Predictions of a model fitted to DFT for known or invented materials (not first-principles results):

Within ML-r2SCAN, PdP(100) in Fm-3m, #225 is found to have a work function of 5.03 eV.
Within ML-r2SCAN with HSE06 band edges, B substituting for Si in CSi3O8 in P3221, #154 (at the allowed chemical potentials that minimize its formation energy) (remark: further charges may be stable) is found to have a formation energy with Fermi level in mid gap of 0.45 eV.
amorphous Si9Sb14Te70Se7 was studied in ML-r2SCAN+D3 (remark: a learned potential made the glass), where its formation energy equals 0.01 eV/atom.
amorphous Ca21.3La18.3Ge3.9O56.5 was studied in ML-r2SCAN+rVV10 (remark: a learned potential made the glass), where its density equals 4.72 g/cm³.